compound, space group, case, theory, remark, result
Ba₂Sn₃O₈, "C2/m, no. 12", -, ML-r2SCAN and HSE06, -, low-frequency dielectric constant 10
Ba₂MgSi₂O₇, "C2/c, no. 15", P on the Si site, ML-r2SCAN with HSE06 band edges, further charges may be stable, (-/0) level relative to the valence band maximum 5.3 eV
Sr3Si5Sb4Ir3Pt2, Amm2, -, ML-PBEsol, -, modulus of rigidity (G) 46 GPa
amorphous Ti0.8Nb0.2O2.1 on InSb, -, -, ML-r2SCAN with hybrid band edges, a learned potential made the glass; this method failed a lab check, conduction band discontinuity (Ti₀.₈Nb₀.₂O₂.₁ relative to InSb) 1.7 eV